ML estimates for real and hypothetical materials.

Compound & Space group & Functional & Predicted band gap [eV] \\
\hline
PbSr(CO3)2 & C2/c & ML-r2SCAN & 4.74 \\
GaCo₆Re₃B₂ & Amm2, No. 38 & ML-r2SCAN & 0.00 \\
Sr₂AsSb₄ & P2₁/m, No. 11 & ML-r2SCAN+rVV10 & 0.00 \\
Co3SO6 & R3 & ML-r2SCAN & 1.06 \\